A fitted model's guesses for known or invented materials:

ML-r²SCAN shifted to the HSE06 gap run on LN [#127] finished: onset of direct absorption at 10 per μm = 4.1 eV
ML-r²SCAN+rVV10 shifted to the HSE06 gap run on lithium yttrium scandium telluride Li2YScTe4 [#10] finished: onset of direct absorption at 10 per μm = 2.5 eV
ML-r²SCAN shifted to the HSE06 gap run on silver hydrogen phosphate [#31] finished: onset of direct absorption at 10 per μm = 5.2 eV
ML-r²SCAN shifted to the HSE06 gap run on HfY2N3H [#71] finished: onset of direct absorption at 10 per μm = 2.7 eV
ML-r²SCAN+rVV10 shifted to the HSE06 gap run on sodium calcium tin phosphide NaCaSnP3 [#186] finished: onset of direct absorption at 10 per μm = 2.3 eV
ML-r²SCAN+rVV10 shifted to the HSE06 gap run on francium scandium selenide FrScSe2 [#166] finished: onset of direct absorption at 10 per μm = 3.0 eV
ML-r²SCAN+rVV10 shifted to the HSE06 gap run on ordered LiAl0.5In0.5Ga4Se8 [#115] finished: onset of direct absorption at 10 per μm = 3.4 eV
ML-r²SCAN+U shifted to the HSE06 gap run on Ru7Sn7Fe7Mn7O50 [#132] finished: onset of direct absorption at 10 per μm = 2.2 eV
ML-r²SCAN shifted to the HSE06 gap+SOC run on ordered BiSeI0.5Br0.5 [#156] finished: onset of direct absorption at 10 per μm = 1.7 eV
ML-r²SCAN+rVV10 shifted to the HSE06 gap run on Na3Ge2Br3Cl4 [Imm2] finished: onset of direct absorption at 10 per μm = 2.7 eV
ML-r²SCAN shifted to the HSE06 gap run on Ti5Nd4La6N15Cl2F3 [#2] finished: onset of direct absorption at 10 per μm = 2.7 eV
ML-r²SCAN+rVV10 shifted to the HSE06 gap run on P15H15F3O [#4] finished: onset of direct absorption at 10 per μm = 3.4 eV
ML-r²SCAN+rVV10 shifted to the HSE06 gap run on rubidium telluride RbTe [#14] finished: onset of direct absorption at 10 per μm = 2.3 eV
ML-r²SCAN shifted to the HSE06 gap run on TcTeS [#216] finished: onset of direct absorption at 10 per μm = 1.2 eV
ML-r²SCAN+rVV10 shifted to the HSE06 gap run on CrH7BrCuN2O6 [#62] finished: onset of direct absorption at 10 per μm = 4.5 eV
ML-r²SCAN+rVV10 shifted to the HSE06 gap run on WMoSeS3 [P-6m2] finished: onset of direct absorption at 10 per μm = 2.1 eV
ML-r²SCAN shifted to the HSE06 gap run on TaTi2ScZn2O10 [#59] finished: onset of direct absorption at 10 per μm = 5.1 eV
ML-r²SCAN shifted to the HSE06 gap run on gallium palladium oxide Ga2Pd2O7 [#227] finished: onset of direct absorption at 10 per μm = 3.6 eV
ML-r²SCAN+rVV10 shifted to the HSE06 gap run on La7GePb5I7Br26 [#141] finished: onset of direct absorption at 10 per μm = 3.7 eV
ML-r²SCAN+rVV10 shifted to the HSE06 gap run on cesium tin phosphide Cs3SnP4 [#62] finished: onset of direct absorption at 10 per μm = 2.3 eV
ML-r²SCAN+rVV10 shifted to the HSE06 gap run on TlCaCl3 [Pm-3m] finished: onset of direct absorption at 10 per μm = 5.8 eV
ML-r²SCAN shifted to the HSE06 gap+SOC run on MgNa2I2Cl2 [#139] finished: onset of direct absorption at 10 per μm = 5.4 eV
ML-r²SCAN+U shifted to the HSE06 gap run on strontium iron scandium oxide Sr3FeScO6 [#167] finished: onset of direct absorption at 10 per μm = 4.3 eV
ML-r²SCAN+U shifted to the HSE06 gap run on sodium manganese gallium bromide Na2MnGaBr7 [#152] finished: onset of direct absorption at 10 per μm = 4.7 eV